Task: estimate the ML-r²SCAN+rVV10 result for amorphous zirconium oxynitride (N/(N+O) = 0.2) (remark: a learned potential made the glass).
Answer: formation energy -3.23 eV atom⁻¹